Estimates, from a fitted model

Each compound, then its ML-estimated shear modulus [GPa]
CrCo2F: 67
Eu2S3: 33.7
RbCaCl3: 12.5
As4Nb3Sc2: 74
TmNbSb2Ru2: 53
SiB0.009Ga0.006C1.017: 181
Ni4As8.5Sn3.5: 44.8
Mn(BV)2: 183
GdFe9.79Ga2.21: 65